Neural-network predictions

amorphous Si80Ca10B10 oxynitride with 60% N
functional: ML-r²SCAN+rVV10
remark: a learned potential made the glass
density: 2.74 g/cm³

amorphous Hf50Y33Zr17 oxynitride with 50% N
functional: ML-r²SCAN+rVV10
remark: a learned potential made the glass
density: 7.57 g/cm³

a-Se0.53Sb0.36Ga0.11
functional: ML-r²SCAN+rVV10
remark: a learned potential made the glass
density: 5.21 g/cm³

a-Ti0.53Ge0.18Nb0.16Na0.13O1.89
functional: ML-r²SCAN+rVV10
remark: a learned potential made the glass
density: 3.98 g/cm³

a-Fe0.48B0.42Co0.1
functional: ML-r2SCAN
remark: a learned potential made the glass
density: 6.98 g/cm³

amorphous silicon lanthanum titanium oxynitride (Si0.6La0.22Ti0.18O1.046N0.563)
functional: ML-r²SCAN+rVV10
remark: a learned potential made the glass
density: 3.94 g/cm³

Co0.74Zr0.16Ta0.1 metallic glass
functional: ML-r2SCAN
remark: a learned potential made the glass
density: 9.57 g/cm³

a-Sn0.59Sc0.41O1.79
functional: ML-r²SCAN+rVV10
remark: a learned potential made the glass
density: 5.59 g/cm³

a-Sn0.48In0.22Ga0.18W0.12O1.92
functional: ML-r²SCAN+rVV10
remark: a learned potential made the glass
density: 6.52 g/cm³

a-Sn0.88Hf0.12Ox
functional: ML-r²SCAN+rVV10
remark: a learned potential made the glass
density: 6.91 g/cm³

amorphous Al50Zn39Ga11 oxide
functional: ML-r²SCAN+rVV10
remark: a learned potential made the glass
density: 4.14 g/cm³

Co0.8Mg0.09Ca0.06Ta0.05 metallic glass
functional: ML-r2SCAN
remark: a learned potential made the glass
density: 7.74 g/cm³